Surrogate-model predictions

With ML-hybrid DFT (HSE06), we obtain for migration of the manganese interstitial in carborundum (SiC) [P6_3mc] (4H, +2 charge state) a migration barrier of 2.79 eV.
With ML-hybrid DFT (HSE06), we obtain for P migration by the interstitial mechanism in Ge [Fd-3m] (diamond-cubic, charge +1) a migration barrier of 0.45 eV.